Estimates, from a fitted model

compound | ML-estimated band gap energy [eV]
CoBr$_2$O$_6$ is 3.73
Lu$_2$Co$_{0.02}$Ni$_{0.98}$MnO$_6$ (space group P2$_1$/c, monoclinic) is 1.57
GaRb$_3$Sb$_2$ is 0.96
Cs$_2$AgBiBr$_{2.46}$O$_{3.54}$ is 2.52
SSb2Cl2O11 is 4.29
CrZn$_3$Ca$_4$Ge$_2$S$_{14}$ is 2.29
EuCNO5 is 3.02
Zr$_{0.07}$Ti$_{0.93}$S$_3$ is 1.06
CoAg$_5$HO$_4$ is 1.65
Na$_{0.05}$Li$_{0.95}$Ag$_3$Ru$_2$O$_6$ is 0.86
NbGaBa$_2$O$_6$ is 3.68
V$_2$S$_2$O$_3$ is 1.00
SnCs$_2$F$_6$ is 7.80
Na0.0002Al0.0098Sc0.01Si1.01Te is 1.05
Sc$_{0.51}$Al$_{1.49}$O$_3$ is 6.72
Y2Zr2O7 is 4.80
PtSeS is 0.85
NaSbSe$_2$O$_7$ is 4.23
Na$_{0.7}$Cs$_{0.3}$Br is 6.61
Mn$_9$Te$_4$O$_{20}$ is 2.65
KRb0.4Na1.6FeO3 is 2.58
Ca$_{2.82}$Sr$_{0.18}$Cr$_2$Si$_3$O$_{12}$ is 3.75
Ba1.764H1.779F0.75Cl is 4.42
Rb2SnI0.83Br5.17 is 2.18